Estimates, from a fitted model

Update: LiNd2I5 ML-estimated volume per atom is 35.4 Å³.
Update: B6H6O6F ML-estimated volume per atom is 10.01 Å³.